Approximate values: calculated results with some random noise added.

In approximate HSE, the complex binding energy for Fermi level at the conduction band minimum (positive = bound) associated with C on Ge's site next to In on Ge's site in diamond-cubic Ge (Fd-3m) is about 0.5 eV.
Note on the Hf–vacancy complex (HfGe–VO) in α-quartz GeO2 (P3_121, No. 152): complex binding energy for Hf_{Ge}⁰ + V_{O}²⁺ → (Hf_{Ge}–V_{O})²⁺ (positive = bound) with approximate PBE0 is 1.81 eV.
With approximate HSE, the complex binding energy for Fermi level in the middle of the gap (positive = bound) for Si on Zr's site next to interstitial H in monoclinic ZrO2 (P21/c) is 1.0 eV.
This section concerns the Si–H complex (Si_{Ge}–H_{i}) in argutite (GeO2), whose complex binding energy for Fermi level in the middle of the gap (positive = bound) in approximate HSE is -0.38 eV.
For the Be–vacancy complex (BeIn–VP) in zinc-blende InP, the approximate HSE complex binding energy for Be_{In}⁻ + V_{P}⁺ → (Be_{In}–V_{P})⁰ (positive = bound) is about 0.8 eV.
The entry for the B–Si complex (BGa–SiGa) in wurtzite GaN (P6_3mc, No. 186) records the approximate HSE complex binding energy for B_{Ga}⁰ + Si_{Ga}⁺ → (B_{Ga}–Si_{Ga})⁺ (positive = bound) as -0.1 eV.
For the N–H complex (N_{As}–H_{i}) in zinc-blende GaAs (F-43m, No. 216) (remark: the host may rearrange around N_As–H_i(-1)), the complex binding energy for N_{As}⁰ + H_{i}⁻ → (N_{As}–H_{i})⁻ (positive = bound) at the approximate r²SCAN level of theory is 0.9 eV.
For P on Te's site next to interstitial H in zinc-blende CdTe (F-43m), the approximate HSE complex binding energy for Fermi level at the conduction band minimum (positive = bound) is 0.7 eV.
For Li on Ga's site next to Li on Ga's site in wurtzite GaN (P63mc) (remark: Li_Ga–Li_Ga(-4) may not be converged), the complex binding energy for Fermi level at the conduction band minimum (positive = bound) at the approximate HSE level of theory is about -1.81 eV.
Density functional theory with approximate r²SCAN puts the complex binding energy for V_{O}⁰ + V_{O}²⁺ → (V_{O}–V_{O})²⁺ (positive = bound) for a vacancy of O next to a vacancy of O in beta-Ga2O3 (C2/m) at about 0.8 eV.
For the Al–C complex (AlZr–CO) in ordered Hf0.5Zr0.5O2 (Pc, No. 7, an ordered alloy) (remark: the host may rearrange around C_O(+4)), we find the approximate HSE complex binding energy for Fermi level in the middle of the gap (positive = bound) to be about 2.2 eV.
The value we adopt for the approximate HSE complex binding energy for Sb_{Si}⁺ + V_{Si}³⁻ → (Sb_{Si}–V_{Si})²⁻ (positive = bound) of the Sb–vacancy complex (SbSi–VSi) in zinc-blende Si0.5Ge0.5 (an ordered alloy) (remark: Sb_Si–v_Si(-2) can rearrange into a lower defect; Sb_Si–v_Si can rearrange into a lower defect) is about 0.7 eV.
